Estimated by a model fitted to DFT

crystal & method & remark & W$_{sep}$ [J/m^2] \\
\hline
Pm-3m YPd$_{3}$(100)/F-43m InP(110) interface & estimated r²SCAN+rVV10 & this method failed a lab check: work of separation & 2.4 \\
P4$_{2}$/mnm RuO$_{2}$(100)/P-6m2 WC(10-10) interface & estimated r²SCAN+rVV10 & - & 2.4 \\
Be(0001) on Mg-ended MgB2(0001) (aluminium diboride structure) & estimated r²SCAN+rVV10 & this method has passed no lab check, and failed one on pairs that react & 2.4 \\
Pm-3m YPt$_{3}$(110)/Pm-3m SrHg(100) interface & estimated r²SCAN+rVV10 & - & 3.4 \\
P-62m TaN(11-20) on Fm-3m Ca(110) & estimated r²SCAN+rVV10 & - & 2.1 \\
P6/mmm MgB$_{2}$(0001)/Immm K$_{2}$PtS$_{2}$(011) interface & estimated r²SCAN+rVV10 & this method failed a lab check: work of separation & 0.7 \\
Pm-3m VRh$_{3}$(110)/Pm-3m TbMg(110) interface & estimated r²SCAN+rVV10 & - & 4.2 \\
Pm-3m HfRu(100) on R3m RbIO3(11-20) & estimated r²SCAN+rVV10 & this method failed a lab check: work of separation & 6.1 \\
Pm-3m NdCd(100) on Pm-3m ScRh3(100) & estimated r²SCAN+rVV10 & - & 4.6 \\
Fm-3m PtIn$_{2}$(111)/R-3m SnSb$_{2}$Te$_{4}$(0001) interface & estimated r²SCAN+rVV10 & this method failed a lab check: work of separation & 0.6 \\
Fd-3m TiW(100) [bcc (100)] on Fd-3m LaMg2(110) & estimated r²SCAN+rVV10 & - & 2.3 \\
Rh(001) coating on OsO$_{2}$(110) & estimated r²SCAN+rVV10 & this method has passed no lab check, and failed one on pairs that react & 2.6 \\
Cr(110) coating on HfGeO$_{4}$(112) & estimated r²SCAN+rVV10 & this method failed a lab check: a work of adhesion's change between two substrates & 2.8 \\
Fm-3m Cu(111)/Pbcn Mo$_{2}$C(010) interface & estimated r²SCAN+rVV10 & - & 3.8 \\
P6$_{3}$/mmc Pm(0001)/C2/m NbTe$_{2}$(20-1) interface & estimated r²SCAN+rVV10 & - & 2.2 \\
P6$_{3}$/mmc Ta$_{3}$AlC$_{2}$(0001)/P6$_{3}$/mmc Pm(0001) interface & estimated r²SCAN+rVV10 & - & 3.3 \\
Pmn2$_{1}$ Cu$_{2}$CdSiSe$_{4}$(010)/Pnnm InS(010) interface & estimated r²SCAN+rVV10 & - & 0.3 \\
Fm-3m Au(111)/P-6m2 NbN(10-11) interface & estimated r²SCAN+rVV10 & - & 3.4 \\
Fd-3m LaRh$_{2}$(111)/Fm-3m NiSi$_{2}$(110) interface & estimated r²SCAN+rVV10 & - & 2.8 \\